Predictions of a model fitted to DFT (not calculations).

CaGa2TiO6 (R-3) / ML-DFT (r2SCAN) / energy separation to the next conduction band 0.08 eV